Estimates, from a fitted model

# ML-estimated thermal conductivity [W/(m K)]; ML-estimated formation enthalpy per atom [eV/atom]; ML-estimated Debye temperature [K]
Na2LuCoF8 | 1.75, -3.19, 345
sodium manganese iron oxide (Na2Mn3FeO8) (Fd-3m) | 3.57, -1.96, 470
rubidium silver telluride (RbAg5Te3) | 0.193, -0.34, 136
NaPH3BrO3 | 1.44, -1.49, 274
RbYSe2 | 2.42, -2.00, 236
MnAsTe3 | 1.62, -0.26, 169
CaFCl0.1Br0.9 | 1.77, -3.33, 275
yttrium neodymium vanadium oxide (Y0.99Nd0.01VO4) | 9.4, -3.20, 473